ML estimates (not simulated directly):

Crystal & Space group & Theory & Elastic shear modulus [GPa] \\
\hline
Ca$_4$SnTePb$_3$O$_{11}$ & P2$_1$/m & ML-r²SCAN & 42.9 \\
TiZr$_2$N & Fm-3m & ML-r²SCAN & 72 \\
Fe$_2$V$_3$Si$_6$SeO$_{18}$ & P-1 & ML-r²SCAN+U & 42.5 \\
Pd$_2$ScRuP$_2$ & P-3m1 & ML-r²SCAN & 50 \\
La5MgS8 & I-4 & ML-r²SCAN & 32.5 \\
Ga$_7$Zn$_2$Y$_3$ & R-3m & ML-r²SCAN & 50 \\
C$_{12}$H$_{10}$WN$_2$O$_6$ & C2/c & ML-r²SCAN+rVV10 & 7.3 \\
BaCsP & P-62m & ML-r²SCAN & 10.4 \\
GaFe$_2$Mo$_3$N & Fd-3m & ML-r²SCAN & 124 \\
Ga$_2$Ta$_3$B$_3$Sb$_2$O$_{20}$ & C2/m & ML-r²SCAN+rVV10 & 122 \\
AgAcTe$_2$ & Imm2 & ML-r²SCAN+rVV10 & 18.6 \\
As3TeSe2 & P-3m1 & ML-r²SCAN+rVV10 & 24.1 \\